Q: What does ML-r2SCAN meta-GGA give for Hf5In8Ga3Ni6Ru14Pt6 (Cmcm)?
A: The single-crystal elastic constant C13 is 146 GPa.

Q: What does ML-r2SCAN meta-GGA give for Pt6Zn5Si (Immm)?
A: The single-crystal elastic constant C13 is 156 GPa.

Q: What does ML-r2SCAN meta-GGA give for NbIr6Sn (P4/mmm)?
A: The single-crystal elastic constant C13 is 222 GPa.

Task: estimate the ML-r2SCAN meta-GGA result for BaCuAg3F8 (Cc).
Answer: single-crystal elastic constant C13 42 GPa

Q: What does ML-r2SCAN meta-GGA give for Ba3NbRh2 (P4/mmm)?
A: The single-crystal elastic constant C13 is 11 GPa.

Q: What does ML-r2SCAN meta-GGA give for ordered NiSe0.5S0.5 (I-42d)?
A: The single-crystal elastic constant C13 is 66 GPa.

Task: estimate the ML-r2SCAN meta-GGA result for MgAg3Ga (P21/c).
Answer: single-crystal elastic constant C13 58 GPa

Q: What does ML-r2SCAN meta-GGA give for HfNb7As3C5 (Cm)?
A: The single-crystal elastic constant C13 is 153 GPa.

Task: estimate the ML-r2SCAN meta-GGA result for La2RuNiSi4 (Amm2).
Answer: single-crystal elastic constant C13 81 GPa

Task: estimate the ML-r2SCAN meta-GGA result for Hf4ScCu4Ru4 (P-42m).
Answer: single-crystal elastic constant C13 129 GPa

Task: estimate the ML-r2SCAN+rVV10 result for Cu2HgSbTe3S (Cm).
Answer: single-crystal elastic constant C13 39 GPa

Task: estimate the ML-r2SCAN meta-GGA result for Mg2Y8Ga (P4/mmm).
Answer: single-crystal elastic constant C13 33 GPa

Task: estimate the ML-r2SCAN meta-GGA result for Ca2CoCuP2 (P-6m2).
Answer: single-crystal elastic constant C13 37 GPa

Task: estimate the ML-r2SCAN meta-GGA result for Mn8PtAl2 (P-1).
Answer: single-crystal elastic constant C13 47 GPa

Task: estimate the ML-r2SCAN meta-GGA result for SmMn6Si2Sn4 (C2/m).
Answer: single-crystal elastic constant C13 32 GPa

Q: What does ML-r2SCAN meta-GGA give for Ag2(SeO4)3 (R-3)?
A: The single-crystal elastic constant C13 is 20 GPa.

Task: estimate the ML-r2SCAN+rVV10 result for RbNdGeS4 (P21).
Answer: single-crystal elastic constant C13 13 GPa

Task: estimate the ML-r2SCAN+rVV10 result for FeMoSi2N4F2 (Cm).
Answer: single-crystal elastic constant C13 42 GPa

Task: estimate the ML-r2SCAN meta-GGA result for LaSc4GaCuPd (P-3m1).
Answer: single-crystal elastic constant C13 42 GPa

Task: estimate the ML-r2SCAN+rVV10 result for Y12Te2Au3Se3S4 (P2/m).
Answer: single-crystal elastic constant C13 58 GPa

Task: estimate the ML-r2SCAN meta-GGA result for Cu2MgGeTeS3 (Cm).
Answer: single-crystal elastic constant C13 55 GPa

Q: What does ML-r2SCAN+rVV10 give for Ge26H10F2N4S2 (P-1)?
A: The single-crystal elastic constant C13 is 13 GPa.

Task: estimate the ML-r2SCAN meta-GGA result for Ti3CrCo2 (P4/mmm).
Answer: single-crystal elastic constant C13 88 GPa

Task: estimate the ML-r2SCAN meta-GGA result for Sr4Al3CuAg3Te3 (P3m1).
Answer: single-crystal elastic constant C13 26 GPa